{"compound": "tetragonal Sr3Si2O7 (116)", "space_group": "I4/mmm", "method": "ML-r2SCAN+D4", "E_vac − E_VBM [eV]": 4.47}
{"compound": "hexagonal CaTiN2 (0001)", "space_group": "P-6m2", "method": "ML-r²SCAN", "vacuum work function [eV]": 2.25}
{"compound": "monoclinic NaGdP4O12", "space_group": "P21", "method": "ML-HSE", "estimated band gap [eV]": 7.47}
{"compound": "orthorhombic KTlCdGeTe4", "space_group": "I222", "system": "Ge_Tl center", "method": "ML-r2SCAN+rVV10 with HSE06 band edges", "remark": "further charges may be stable", "(0/1-) charge transition level above the VBM [eV]": 0.72}